Properties predicted by machine learning for real and hypothetical materials (not first-principles results)

| Formula | Space group | System | Theory | Specific surface energy [J/m2] |
|---|---|---|---|---|
| AmBiO8V2(0 0 1) slab | #119 | - | ML-r2SCAN meta-GGA | 0.56 |
| Hf6AlSn | Pm-3 | (111) surface | ML-DFT (PBEsol) | 1.88 |
| Al5BiGa5Sb7Ti2(2 0 -1) slab | #1 | - | ML-r2SCAN meta-GGA | 0.69 |
| Li4WO5 | P-1 | (001) surface | ML-r2SCAN meta-GGA | 0.68 |
| ZrGe | Pnma | (001) surface | ML-r²SCAN+rVV10 | 1.68 |
| Ba2GeO6Zr(1 0 0) slab | #225 | - | ML-r2SCAN meta-GGA | 1.12 |
| Cu3RuY2(20-25) slab | #166 | - | ML-r2SCAN meta-GGA | 1.45 |
| Al2O5Ta(0 1 0) slab | #1 | - | ML-r2SCAN meta-GGA | 1.42 |
| B7ClMg3O13(3 1 1) slab | #219 | - | ML-r²SCAN+D4 | 1.43 |
| H4Li2Mg(0 0 1) slab | #91 | - | ML-r²SCAN+rVV10 | 0.55 |
| Lu2PtO5 | C2/c | (11-1) surface | ML-r2SCAN meta-GGA | 1.51 |
| AuIr6Si(30-31) slab | #187 | - | ML-r2SCAN meta-GGA | 1.96 |
| Ga4In4Se17Zn5(1 0 1) slab | #82 | - | ML-r²SCAN+rVV10 | 0.61 |
| BeCd4Te5(2 1 0) slab | #82 | - | ML-r2SCAN meta-GGA | 0.31 |
| GaTa2(1 0 1) slab | #140 | - | ML-r2SCAN meta-GGA | 2.60 |
| CaN3Ta(1 1 1) slab | #12 | - | ML-r2SCAN meta-GGA | 0.95 |